Surrogate-model predictions

Crystal & Functional & Remark & W$_{sep}$ [J/m²] \\
\hline
face-centered cubic Pt(100)/tetragonal Hf$_{5}$Te$_{4}$(110) & ML-r2SCAN+rVV10 & - & 3.1 \\
cubic LaRu$_{2}$(110)/face-centered cubic Pt(100) & ML-r2SCAN+rVV10 & - & 4.5 \\
face-centered cubic Pd(100)/tetragonal Cs$_{2}$HgO$_{2}$(101) & ML-r2SCAN+rVV10 & this method failed a lab check: work of separation & 0.9 \\
tetragonal Hf$_{2}$Si(001)/cubic VN(100) & ML-r2SCAN+rVV10 & - & 4 \\